orthorhombic AcMgIn<sub>2</sub> in Pnma, (010) surface plane
functional: ML-RPBE
DFT-RPBE adsorption energy E<sub>ads</sub> of N: -0.73 eV

orthorhombic Sr<sub>2</sub>CoSi in Pnma, (100) surface plane
functional: an ML model of the study of adsorption in HSE06 (starting from r2SCAN's structures)
hydrogen adsorption energy calculated with the HSE06 hybrid functional: -0.75 eV

tetragonal LaY<sub>8</sub> in I4/mmm, (101) surface plane
functional: an ML model of the study of adsorption in HSE06+D4 (starting from r2SCAN's structures)
adsorption energy ΔE_H calculated with HSE06+D4: -1.25 eV

orthorhombic Th<sub>5</sub>Ta<sub>3</sub>TiMn<sub>2</sub>N<sub>11</sub> in Immm, (001) surface plane
functional: ML-r2SCAN
*H<sub>2</sub>O adsorption energy ΔE from r2SCAN: -0.94 eV

orthorhombic Zn<sub>2</sub>SnSiN<sub>4</sub> in Pmn2<sub>1</sub>, (010) surface plane
functional: an ML model of the study of adsorption in HSE06 (starting from r2SCAN's structures)
CO adsorption energy (HSE06): -0.47 eV

hexagonal Ti<sub>2</sub>AlN in P6<sub>3</sub>/mmc, (11-20) surface plane
functional: an ML model of the study of adsorption in HSE06+D4 (starting from r2SCAN's structures)
adsorption energy ΔE_O calculated with HSE06+D4: -2.91 eV

rhombohedral GdGe26Si26P(01-12) in R3m, no. 160
functional: ML-r2SCAN
*CO adsorption energy ΔE from r2SCAN: -1.03 eV

orthorhombic LaB<sub>2</sub>OsRu<sub>9</sub> in Cmcm, (100) surface plane
functional: ML-RPBE
DFT-RPBE adsorption energy E<sub>ads</sub> of N: -1.09 eV

cubic MnHg in Pm-3m, (110) surface plane
functional: ML-r2SCAN
r2SCAN-calculated oxygen adsorption energy ΔE_O: -0.34 eV

trigonal BaLaIrO<sub>6</sub> in P312, (2-1-12) surface plane
functional: ML-r2SCAN
r2SCAN-calculated fluorine adsorption energy ΔE_F: 0.23 eV

hexagonal MoC<sub>2</sub> in P6<sub>3</sub>/mmc, (10-10) surface plane
functional: ML-RPBE
DFT-RPBE adsorption energy E<sub>ads</sub> of H: -0.68 eV

cubic TiNb<sub>5</sub>C<sub>2</sub>N<sub>2</sub> in Pm-3m, (100) surface plane
functional: ML-RPBE
DFT-RPBE adsorption energy E<sub>ads</sub> of O: -1.92 eV

triclinic Ca<sub>12</sub>Hf<sub>5</sub>GeO<sub>24</sub> in P-1, (001) surface plane
functional: an ML model of the study of adsorption in HSE06 (starting from r2SCAN's structures)
OH adsorption energy (HSE06): 1.36 eV

monoclinic MoTi<sub>4</sub>N in C2/c, (100) surface plane
functional: an ML model of the study of adsorption in HSE06+D4 (starting from r2SCAN's structures)
adsorption energy ΔE_O calculated with HSE06+D4: -3.65 eV

cubic YCo<sub>2</sub>In in Fm-3m, (110) surface plane
functional: ML-r2SCAN
*NH<sub>3</sub> adsorption energy ΔE from r2SCAN: -1.01 eV

triclinic LaMn<sub>6</sub>Ge<sub>6</sub> in P1, (110) surface plane
functional: an ML model of the study of adsorption in HSE06 (starting from r2SCAN's structures)
H<sub>2</sub>O adsorption energy (HSE06): -0.63 eV